Surrogate-model predictions

| crystal | space group | case | theory | E_b for E_F at the CBM (isolated defects minus complex) [eV] |
|---|---|---|---|---|
| rutile SnO2 | P42/mnm, No. 136 | Nb_Sn-Y_Sn pair | estimated DFT-HSE06 | 0.77 |